| Compound | Space group | Theory | Remark | Predicted band gap [eV] |
|---|---|---|---|---|
| F7KSc2 | Cmmm | ML-r2SCAN meta-GGA | - | 6.62 |
| Sr12Au5O2 | C2/m | ML-r2SCAN meta-GGA | - | 0.00 |
| Al7Cu2Y3 | Cmmm | ML-r2SCAN meta-GGA | - | 0.00 |
| Np6O32Pd3Rb4SnW2 | P-1 | ML-r2SCAN meta-GGA | - | 0.74 |
| BaLaTbPtO6 | C2/m | ML-DFT-LDA | 4f levels left out | 2.23 |
| Ir3Pt5 | Pmmm | ML-r2SCAN meta-GGA | - | 0.00 |
| PoSe4Sr5 | I4/m | ML-r2SCAN+rVV10 | - | 2.30 |
| Ge9N24Si3W4 | P1 | ML-r2SCAN meta-GGA | - | 1.76 |
| C5H4 | I-42m | ML-r2SCAN+rVV10 | - | 3.76 |
| Ca6PtSb2 | R3 | ML-r2SCAN+rVV10 | - | 0.26 |
| Eu2P3Sn2 | C2/m | ML-r2SCAN meta-GGA | - | 0.00 |
| Be2Br8Rb3 | R-3m | ML-r2SCAN+U+rVV10 | - | 0.00 |